Output of a DFT surrogate for real and hypothetical materials (not calculations).

[ML-r2SCAN+rVV10] Se₉H₁₃ClNb₂O₂ (P1̄, no. 2): m_e* = 5.0 m0
[ML-r2SCAN+rVV10] Cs₄Sc₂InRhF₁₂ (Fmmm, no. 69): m_e* = 8.3 m0